Q: What does ML-r2SCAN meta-GGA give for amorphous As76Ta19Al5 oxynitride with 25% N (remark: a learned potential made the glass)?
A: The per-atom formation energy is -1.74 eV/atom.

Task: estimate the ML-r²SCAN+rVV10 result for LaS3V (space group #62).
Answer: predicted energy band gap 0.11 eV

Task: estimate the ML-r2SCAN meta-GGA result for ordered Bi2Se0.5S2.5 (space group #12).
Answer: electronic dielectric constant 15.4

Q: What does ML-r2SCAN meta-GGA give for AgAl2NiPd4Sr2 (space group #42)?
A: The shear elastic modulus is 29.9 GPa.

Task: estimate the ML-r2SCAN meta-GGA result for a pair of Pt_Sn and Sn_Pt antisite defects in O5PtSn3 (space group #8) (charge: 0).
Answer: site-exchange energy for two neighboring atoms 2.46 eV

Q: What does ML-r2SCAN meta-GGA give for K2O8S2 (space group #2)?
A: The static dielectric constant ε0 is 5.05.

Q: What does an ML model of a dielectric-dependent hybrid + spin-orbit coupling give for the β-(AlxIn1−x)2O3 (x = 0.75)/β-Ga2O3 heterojunction on β-AlIn0.25Ga0.75O3(001) (remark: this method failed a lab check)?
A: The conduction band offset (second layer relative to the first layer) is -0.78 eV.

Q: What does ML-r²SCAN with hybrid band edges give for Si0.6Sm0.4O1.8 deposited on GaN (remark: a learned potential made the glass; this method failed a lab check; 4f levels left out)?
A: The conduction band offset (CBO, barrier for electrons) is 2.98 eV.

Q: What does ML-r²SCAN+rVV10 give for the (0001) surface of PdRhTe6 (space group R-3)?
A: The work function Φ is 4.87 eV.

Task: estimate the ML-r²SCAN+U result for Mn2Os2O7 (space group I4122).
Answer: predicted energy band gap 0.09 eV

Q: What does ML-r²SCAN+rVV10 with HSE06 band edges give for R-3 BaSnF6(01-12) on Fd-3m C(111)?
A: The valence band offset (film relative to the substrate) is -3.63 eV.

Task: estimate the ML-r²SCAN+D4 result for the (104) HfSc surface (space group #129).
Answer: surface formation energy 1.58 J/m²